Rough figures, taken from calculations and perturbed at random.

The approximate r²SCAN result for the W_sep (unrelaxed) of a GaMo/a-Al2O3 gate stack (remark: a learned potential made the glass) is about 0.44 J/m2.
This section concerns a largely disordered La3Pt/a-ZrO2 gate stack (remark: a learned potential made the glass), whose W_sep (unrelaxed) in approximate r²SCAN is 4.6 J/m2.
Approximate r²SCAN puts the W_sep (unrelaxed) for crystalline Ti3TaC4 on amorphous ZrO2 with 4.5 O/nm² between them (remark: a learned potential made the glass) at 3.75 J/m2.
For the W_ad (unrelaxed) of the 1L-PdSe2/Ti2CCl2 interface, approximate r2SCAN+rVV10 yields about 0.09 J/m2.
Entry for the 1L-SnS2/Cr (100) interface (remark: the sheet didn't stay whole): approximate r2SCAN+rVV10 W_ad (unrelaxed) = 8.05 J/m2.
The approximate r²SCAN result for the W_sep (unrelaxed) of a crystalline Nb3Mo/a-HfSiO4 gate stack, with 7 O/nm² at the interface (remark: a learned potential made the glass) is 2.24 J/m2.
